Estimates, from a fitted model

Each compound, then its ML-estimated band gap energy [eV]
K$_{0.4}$Na$_{1.6}$O: 3.40
Ga1 Li1 O3 Zn1: 4.32
O6 Si3 Sr1: 6.56
Cu1 Te2 Tm1 (P$\bar{3}$m1, no. 164): 0.84
BaCo2Ge2O9Sr4: 2.09
Na2Al2SiS6: 4.02
Ag3 Tb1 Te3: 0.60
Ge1 S3 Zn1: 3.00
InAs2Al: 1.56
MgInFeS4: 1.55
Bi$_2$S$_{0.7}$Se$_{2.3}$: 0.43
LiAl$_{0.9}$In$_{0.1}$Te$_2$: 2.65
MgSiAg2S4: 3.27
Bi1 Cl7 Dy1 Ga1 S1: 3.13
I3 Te1 Tl1: 1.46
In0.2Ga1.8HgSe4: 1.89
ZrI4: 2.38
Be0.9Cd0.1Te: 2.78
Cu2 Fe1 O2 S2 Sr2: 1.73
Al$_{0.89}$Ga$_{0.11}$N: 5.63
PrNbO$_4$ (praseodymium niobate): 4.52
B8 Ca15 N25: 3.48
InCu0.8Ag0.2SeS: 1.22
Ge2 Os1: 0.38